## MgIBr in Cmc21
ML-r2SCAN+rVV10 results
∂Eg/∂p: 17 meV/GPa